Estimated by a model fitted to DFT

At the estimated r²SCAN+rVV10 level, Co2MnSi(111) covered by PdGa(111) shows an interface separation energy of 4.2 J/m2. According to estimated r²SCAN+rVV10, Fd-3m YPt2(100) on Fm-3m CaS(100) (remark: this method failed a lab check: work of separation) has an interface separation energy of 1.1 J/m2. According to estimated r²SCAN+rVV10, P4/nmm TaMoN(001) on P4/mbm Nb3B2(110) has an interface separation energy of 3.2 J/m2. At the estimated r²SCAN+rVV10 level, I4/mcm Hf2Ge(112) on P-31c Ti3O(0001) shows an interface separation energy of 4.2 J/m2.